Neural-network predictions for materials that may not exist (not simulated directly):

[ML-r²SCAN] IrPt3Ga4 (space group P4/mmm, No. 123): K0 = 197 GPa
[ML-r²SCAN] LaBi2O4Cl (space group P4/mmm): K0 = 69 GPa